Estimates for ideal, clean interfaces

According to ML-r²SCAN+rVV10, an I4/mcm Fe2B (001)/P6_3/mmc CrSb (0001) stack has a work of interfacial separation of 3.61 J/m2.